Estimated by a model fitted to DFT

1. rhombohedral Ni3C(01-12) with a hexagonal LiPd(10-11) overlayer: surrogate r2SCAN+rVV10 work of separation 2.9 J m-2
2. monoclinic TiS3(001) with a hexagonal Ru(10-11) overlayer: surrogate r2SCAN+rVV10 (remark: this method failed a lab check: work of separation) work of separation 2.52 J m-2
3. rhombohedral PdCoO2(01-12) with a hexagonal NbN(10-12) overlayer: surrogate r2SCAN+rVV10 work of separation 4.2 J m-2
4. trigonal Tm2O2S(0001) with a cubic Na(111) overlayer: surrogate r2SCAN+rVV10 (remark: this method failed a lab check: work of separation) work of separation 1.06 J m-2
5. Pm-3m TmTl(111) on Fm-3m Ir2P(111): surrogate r2SCAN+rVV10 work of separation 3.25 J m-2
6. trigonal Ti2O(0001) with an orthorhombic TiGe2(111) overlayer: surrogate r2SCAN+rVV10 work of separation 3.7 J m-2
7. rhombohedral Bi2Se3(0001) with an orthorhombic HfGe2(010) overlayer: surrogate r2SCAN+rVV10 (remark: this method failed a lab check: work of separation) work of separation 0.99 J m-2
8. hexagonal TaB2(10-11) with a cubic Cu(111) overlayer: surrogate r2SCAN+rVV10 work of separation 3.19 J m-2
9. Fd-3m ZrW2(110) on Pm-3m Cu3Au(100): surrogate r2SCAN+rVV10 work of separation 4.43 J m-2
10. tetragonal NdOCl(001) with an orthorhombic RuP2(101) overlayer: surrogate r2SCAN+rVV10 work of separation 0.63 J m-2
11. orthorhombic PbZrO3(100) with an orthorhombic Sb2Se3(100) overlayer: surrogate r2SCAN+rVV10 work of separation 0.45 J m-2
12. hexagonal Zr5Al3C(10-11) with a tetragonal Ta2Si(101) overlayer: surrogate r2SCAN+rVV10 work of separation 4.05 J m-2
13. Pnnm Pd2B(010) on Pm-3m HoTl(111): surrogate r2SCAN+rVV10 work of separation 3.06 J m-2
14. orthorhombic Na2PtO2(001) with a hexagonal CdSe(10-10) overlayer: surrogate r2SCAN+rVV10 work of separation 0.46 J m-2
15. Fm-3m Ar(100) on C2/c BiVO4(010): surrogate r2SCAN+rVV10 work of separation 0.17 J m-2
16. P42/mnm RuO2(100) on Fd-3m C(100): surrogate r2SCAN+rVV10 (remark: this method failed a lab check: work of separation) work of separation 5.27 J m-2